In place of calculations or measurements, all entries below give a machine-learned model's estimate of what the named method would yield. Some random noise has been added.

The relaxed separation work (lower of the values for leaving the impurity on the film or on the substrate) obtained with surrogate r²SCAN for the Cr (110)/rock salt-structured NaF (001) interface with an amount of F equivalent to 0.50 ML (remark: not checked against measurements) is 0.08 J/m².
System: single-layer WS2 containing the F-on-S substitution and H substituting for S as nearest neighbours; functional: surrogate HSE06; neutral-state binding energy: 1.7 eV.
The surrogate HSE06 result for the pairing energy for neutral pair from neutral constituents (positive = bound) of Re on Sn's site next to vanadium on Sn's site in rutile SnO2 (P42/mnm) is 2.09 eV.
Q: What is the surrogate HSE06 binding energy (positive if they attract) (between neutral defects) for a vacancy of Sn next to Sc on Sn's site in rutile SnO2 (P42/mnm)? A: about -0.24 eV.
